ML estimates for materials that may not exist (not calculations).

## YScNb2O8 (I-4m2)
ML-HSE06 results
optical refractive index: 2.01

## K$_{6}$LaO$_{5}$Br (F-43m, cubic)
ML-r²SCAN+rVV10 shifted to the HSE06 gap results
absorption threshold for vertical transitions at α = 10 μm⁻¹: 4.09 eV